# Surrogate-model predictions for known or invented materials

When monoclinic calcium rhodium oxide Ca2Rh2O5 (C2/m) is calculated with ML-DFT-r2SCAN, the predicted energy band gap is 1.10 eV. We ran ML-DFT-r2SCAN on orthorhombic Ag-Ta-Cr compound AgTaCr4 (Cmmm) and found that its predicted energy band gap is 0.00 eV. We ran ML-DFT-r2SCAN on Ra4PbBi2SnO12 (R3) and found that its predicted energy band gap is 0.05 eV. When orthorhombic calcium scandium nitride CaSc3N5 (Cmcm) is calculated with ML-DFT-r2SCAN, the predicted energy band gap is 0.00 eV.